{"formula": "rhombohedral Ge3 La8 Se4 Te1", "sg": "#166", "xc": "ML-r²SCAN+rVV10", "ε″(633 nm)": 7.0}
{"formula": "trigonal As2 H1 Mn1", "sg": "#164", "xc": "ML-DFT-r2SCAN", "ε″(633 nm)": 13.8}